- Li(CH3)BH4 (P2/c): ML-r²SCAN+rVV10 valence-band hole effective mass 4 m₀
- Zn2Pd2MgCr (P-3m1): ML-r²SCAN compression modulus 116 GPa
- P in an hcp Co matrix (T = 500 K): ML-r²SCAN free energy of grain boundary segregation -0.8 eV
- Mg2TeS (Cm): ML-HSEsol optical dielectric constant 4.5